crystal  space group  case  functional  remark  (+/0) level relative to the valence band maximum [eV]
TmLuO₄  P2₁/m, #11  Zr atom occupying a Lu lattice site  ML-HSE  further charges may be stable; 4f levels left out  4.38
AgGaO2  R-3m  Si on Ga's site  ML-HSE  further charges may be stable  1.99